Formula, Space group, Theory, Electronic dielectric constant
La₂Ba₂O₂S₃, No. 12, ML-r2SCAN and r2SCAN+rVV10, 4.66